Learned estimates of DFT results (not first-principles results)

Q: What does ML-r2SCAN give for YCuGa (R3c)?
A: The imaginary permittivity ε″ at 633 nm is 16.

Q: What does ML-r2SCAN and r2SCAN+rVV10 give for BaAg2GeTe2S2 (C2)?
A: The ionic part of the relative permittivity is 7.